Surrogate-model predictions

Formula	Method	Remark	Work of separation [J/m²]
Ca (001)/N-terminated δ-MoN-type MoN (11−20) stack	ML-predicted r²SCAN+rVV10	this method has passed no lab check, and failed one on pairs that react	2.42
tetragonal Ca₄As₂O (001)/half-Heusler YPtSb (110) junction	ML-predicted r²SCAN+rVV10	-	1.06
orthorhombic Cu₃Ge (100)/tetragonal AlGaAs₂ (100) [zincblende (110)] junction	ML-predicted r²SCAN+rVV10	this method failed a lab check: work of separation	1.25
D019 Ti₃Al (10-10)/hexagonal La₁₀Si₈O₃ (10-10) junction	ML-predicted r²SCAN+rVV10	-	2.82
P6422 TaSi2(0001) on Fd-3m SrPd2(111)	ML-predicted r²SCAN+rVV10	-	2.5
tetragonal SrWO₄ (001)/tetragonal BaTe₃ (001) junction	ML-predicted r²SCAN+rVV10	-	0.34
full-Heusler Co₂MnGe (111)/orthorhombic CaAg (001) junction	ML-predicted r²SCAN+rVV10	-	2.82
CsCl-type TbMg (111)/D0a Cu₃Al (100) junction	ML-predicted r²SCAN+rVV10	-	2.56
tetragonal NbPd₃ (112)/rhombohedral MoS₂ (0001) junction	ML-predicted r²SCAN+rVV10	this method failed a lab check: work of separation	1.24
monoclinic NbSe₃ (001)/orthorhombic BaI₂ (101) junction	ML-predicted r²SCAN+rVV10	this method failed a lab check: work of separation	0.24
tetragonal HfH₂ (101)/tetragonal MoSi₂ (001) junction	ML-predicted r²SCAN+rVV10	-	2.6
Cu3Au-type NbIr₃ (111)/tetragonal Ba₄Sb₂O (101) junction	ML-predicted r²SCAN+rVV10	this method failed a lab check: work of separation	1.74
cubic FeRh (100)/InSe (0001) (P-6m2) junction	ML-predicted r²SCAN+rVV10	this method failed a lab check: work of separation	1.92
orthorhombic PtGeSe (010)/cubic TiPtGe (100) junction	ML-predicted r²SCAN+rVV10	-	2.09
Fm-3m TiN(100) on Fm-3m ErAs(100)	ML-predicted r²SCAN+rVV10	-	1.24
cubic YIr₂ (100)/monoclinic Hf₂Te (001) junction	ML-predicted r²SCAN+rVV10	-	2.47